Learned estimates of DFT results for known or invented materials:

At the ML-r²SCAN level, Ba3Bi2RuO9 in P-1 (remark: without LO-TO splitting) shows a highest zone-center phonon frequency of 647 cm⁻¹.